Machine-learning estimates, not calculations

| Crystal | Method | Work of separation per unit area [J/m2] |
|---|---|---|
| rock-salt InTe(111)/cubic ScS(100) stack | ML-estimated r2SCAN+rVV10 | 0.94 |
| hexagonal PdTe(10-10)/cubic LaPd3(111) stack | ML-estimated r2SCAN+rVV10 | 1.77 |